At the ML-r2SCAN level, Zr2FeC (Cmcm, no. 63) shows an interband ε2 (2 eV) of 20.9.
At the ML-r2SCAN+rVV10 level, Co3SbN (I-4m2, no. 119) shows a lead of parallel spins over the best other order of -16 meV per magnetic atom.
At the ML-r2SCAN level, Mn2Li4GaGe (R-3m) shows a daylight through a 10 nm film of 36.5 %.
According to ML-r2SCAN, W8Al (I4/mmm) has a highest plasma frequency of 4.28 eV.
According to ML-r2SCAN, MgTeO4 (P2/c, no. 13) has a vibrational free energy (298 K) of 58 meV/atom.
At the ML-r2SCAN level, Ba3GaRhSn2 (Imm2) shows a permittivity at 633 nm (ε2) of 13.9.
According to ML-r2SCAN, Sc3Cu4Ge4 (Immm, no. 71) has a lowest plasma frequency of 2.43 eV.
At the ML-r2SCAN level, CaMg5Te6 (C2/m) shows a vibrational free energy (100 K) of 17.9 meV/atom.
At the ML-r2SCAN level, SrMgSc17Ir2 (P63/m) shows a permittivity at 633 nm (ε2) of 16.7.
According to ML-r2SCAN, Ti3MoSn2 (Cmmm, no. 65) has a sunlight absorbed by an opaque piece of 44.0 %.
According to ML-r2SCAN, Rb5AgO2Te (P4/mmm, no. 123) has a r2SCAN gap without the coupling of 1.58 eV.
At the ML-r2SCAN+U level, MnTeO5 (P21/c) shows an estimated least direct gap of 1.41 eV.
At the ML-r2SCAN+rVV10 level, Ti4Sb3Te (P63/mmc, no. 194) shows a transverse sound speed of 2.86 km/s.
According to ML-r2SCAN, Mo2CoAl (I4/mmm, no. 139) has an absorption of a small sphere in water (700 to 1350 nm) of 3.43 μm²/μm³.
According to ML-r2SCAN, Pd2In2Al (Pm-3m) has an interband ε2 (1 eV) of 12.1.
At the ML-r2SCAN level, Sr8PtSi2O14 (C2, no. 5) shows a largest harvesting figure of 7.86 GPa.
According to ML-r2SCAN+U, ReHfO4 (P21/c, no. 14) has a lead of parallel spins over the best other order of -130 meV per magnetic atom.
According to ML-r2SCAN, Y8RuAu5 (I-4) has a volume of 24.7 Å³ per atom.
According to ML-r2SCAN+rVV10 with HSE06 band edges, Cmcm NaAlF4(010) on P4mm PbTiO3(100) has a conduction offset (film less substrate) of 2.30 eV.
At the ML-r2SCAN+U level, SrCd2CoF8 (P2/m, no. 10) shows a mean field temperature of 3.2 K.
At the ML-r2SCAN level, SnLa4Zn5 (P4/mmm) shows a lowest plasma frequency of 2.43 eV.
At the ML-r2SCAN level, LaY2Cu6 (P6/mmm, no. 191) shows a daylight through a 10 nm film of 47.5 %.
According to ML-r2SCAN, La2Fe3Si (R-3m) has a spin polarisation of current of 19 %.
At the ML-r2SCAN+SOC level, POF3 (Pnma, no. 62) shows a valence spin splitting coefficient α of 0.0000 eV Å.